Estimates for ideal, clean interfaces

formula	theory	remark	result
Fm-3m ZrC (100)/P42/mnm ZnSb2O6 (100) junction	ML-r²SCAN+rVV10	this method failed a lab check: work of separation	work per unit area to separate the interface into two free surfaces 2.15 J m-2
Nb (110) coating on C49-type TiSi2 (010)	ML-r²SCAN+rVV10	this method has passed no lab check, and failed one on pairs that react	reversible work per unit area to separate the interface into two free surfaces 4.03 J m-2